triclinic Ac₄TiW₂N₈(102̄) (P1, no. 1) by ML-r2SCAN meta-GGA -> vacuum work function 2.4 eV
monoclinic ordered K₃SrTeI₁.₂Br₁.₈ (P2₁/m, no. 11) by ML-r2SCAN+rVV10 -> conduction-band effective mass 0.5 m₀